Ta<sub>2</sub>VPd<sub>6</sub>Pt<sub>4</sub>Rh [Ama2] by ML-r²SCAN -> predicted energy gap 0.00 eV